Estimates for ideal, clean interfaces

ML-r2SCAN+rVV10 predicts that GaS(0001) (P63/mmc) on top of Y3TaO7(110) (C2221) has an ideal work of separation of 0.5 J/m^2. ML-r2SCAN+rVV10 predicts that Rh(111) on a C-terminated ζ-Fe2N-structured W2C(110) substrate (remark: this method has passed no lab check, and failed one on pairs that react) has an ideal work of separation of 4.03 J/m^2.